ML estimates (not calculations):

At the ML-RPBE level, the (111) surface of ZnNi3 in Pm-3m shows an adsorption energy of OH by RPBE of 0.0 eV.

At the ML-r2SCAN meta-GGA level, C31AsN32 in Imm2 shows an electronic permittivity by r2SCAN of 3.6.

At the ML-r2SCAN meta-GGA level, the (11-20) surface of Mg2Pd6B in P63mc shows a surface energy of 1.5 J/m2.

According to ML-r2SCAN with HSE06's shift, a-Al-Hf-O-N (cation ratio Al:Hf = 70:30, N/(N+O) = 0.51) (remark: a learned potential made the glass; this method failed a lab check) has a predicted Tauc gap of 3.9 eV.

According to an ML model of the study of a defect (r2SCAN, against HSE06's band edges), bismuth-site calcium (Ca_Bi) in Ta2Bi2SrO9 in Cmc2_1 (remark: further charges may be stable) has a defect's formation energy in mid-gap, under the growth that favours it of 0.5 eV.

At the ML-r2SCAN+rVV10 level, NbSe2Br2 in C2/m shows a mean electron effective mass of 1.1 m_e.

At the ML-r2SCAN meta-GGA level, AlZr3CN in P-3m1 shows a predicted band gap of 0.0 eV.

At the ML model of the study of adsorption in HSE06+D4 (starting from r2SCAN's structures) level, the (100) surface of AuPtRhHf in I-4m2 shows an adsorption energy of CO by HSE06+D4 of -2.1 eV.

According to ML-r2SCAN+rVV10, 1L-WSi2N4 contacted by Pd(111) has a unrelaxed work of separation of 0.6 J/m².

According to ML-r2SCAN meta-GGA, Pb3Nb/Al2O3 (remark: a learned potential made the glass; this method failed a lab check) has an effective work function of 4.1 eV.

According to ML-r2SCAN+rVV10, a-SiTiAlZrOx (Si:Ti:Al:Zr = 57:27:10:6) (remark: a learned potential made the glass) has a density of 2.8 g/cm³.

According to an ML model of the study of adsorption in HSE06 (starting from r2SCAN's structures), the (11-21) surface of TiSi2 in P6_222 has an adsorption energy of H by HSE06 of -0.3 eV.

At the ML-HSE06 hybrid DFT level, Pt3Fr2Se4 in Fmmm shows a predicted band gap of 2.1 eV.

At the ML-r2SCAN+rVV10 level, TiAl(101)/Nb2O5(111) (remark: this method failed a lab check) shows a work of separation of 2.2 J/m².

At the ML-r2SCAN+rVV10 with HSE06 band edges level, CoAl(110)/SrF2(110) shows an electron barrier of 3.4 eV.

According to ML-r2SCAN with HSE06's shift, amorphous Ge20Te63Se17 (remark: a learned potential made the glass; this method failed a lab check) has a predicted Tauc gap of 0.7 eV.